Ba3Ge5Si (P31m), (10-10) surface
functional: ML-r2SCAN+rVV10
surface energy: 0.71 J/m2

CuTi2Sn4O12 (No. 1)
functional: ML-HSE06
estimated band gap: 1.28 eV

Sr5Cr2N6 (No. 15)
functional: ML-r²SCAN
shear modulus: 39.8 GPa

amorphous Ge53Si17Se30
functional: ML-r2SCAN+rVV10
remark: a learned potential made the glass
formation energy: -0.01 eV/atom

CuInSiS4 (No. 82), substitutional Ni on the In site
functional: ML-HSE06
remark: further charges may be stable
transition level above valence band (0/-1): 0.57 eV

Sr0.5Ca0.5SnO3/KTaO3 on SrSnO3(001)
functional: an ML model of a dielectric-dependent hybrid + SOC
remark: this method failed a lab check
electron barrier from the first layer into the second: -0.22 eV

Ba4AlTaO8 (Cmmm), Al and Ta on each other's sites, charge: 0
functional: ML-r²SCAN
energy to exchange two nearby atoms: 0.75 eV

SrZr0.75Hf0.25O3/CaZr0.75Ti0.25O3 interface, (001) orientation, at the in-plane lattice constant of PrScO3
functional: an ML model of a dielectric-dependent hybrid + SOC
remark: this method failed a lab check
hole barrier from the first layer into the second: -0.22 eV

β-Al0.75In0.25GaO3/β-Al0.5In0.5GaO3 interface, (−201) orientation, at the in-plane lattice constant of β-AlIn0.25Ga0.75O3
functional: an ML model of a dielectric-dependent hybrid + SOC
remark: this method failed a lab check
hole barrier from the first layer into the second: -0.38 eV

Si0.625Ge0.3125Sn0.0625/SiGe (Ge content 68.75%) interface, (001) orientation, at the in-plane lattice constant of Si0.6875Ge0.3125
functional: ML-HSE06 + SOC
remark: this method failed a lab check
hole barrier from the first layer into the second: -0.17 eV

C3H8Cl5N2NaO2Os (P-1)
functional: ML-r2SCAN+rVV10
electron effective mass: 15.6 m_e

Sr-doped SiO2 glass (18 cation % Sr)
functional: ML-r²SCAN
remark: a learned potential made the glass
formation energy: -2.99 eV/atom